Estimated by a model fitted to DFT

film of hexagonal ZnS(0001)B on Sb2Te2Se(0001) / surrogate r2SCAN+rVV10 / work of separation per unit area: 0.25 J m-2
film of Zr3Te(101) on Al4C3(0001) / surrogate r2SCAN+rVV10 (remark: this method failed a lab check: work of separation) / work of separation per unit area: 1.51 J m-2
Fm-3m PrH2(110) on F-43m GaAs(100) / surrogate r2SCAN+rVV10 (remark: this method failed a lab check: work of separation) / work of separation per unit area: 1.63 J m-2
film of MoC(10-11) on BaZnF4(110) / surrogate r2SCAN+rVV10 (remark: this method failed a lab check: work of separation) / work of separation per unit area: 1.64 J m-2
Mo(110) on an orthorhombic perovskite-structured NaTaO3(010) substrate / surrogate r2SCAN+rVV10 (remark: this method failed a lab check: a work of adhesion's change between two substrates) / interface separation energy: 0.91 J m-2
film of Nb2B3(111) on Nb5Se4(100) / surrogate r2SCAN+rVV10 / work of separation per unit area: 1.74 J m-2
Pm-3m SrMg(110) on Fm-3m ScS(100) / surrogate r2SCAN+rVV10 / work of separation per unit area: 0.84 J m-2
film of MnF2(100) on ScAlN2(010) [wurtzite (10-10)] / surrogate r2SCAN+rVV10 / work of separation per unit area: 2.28 J m-2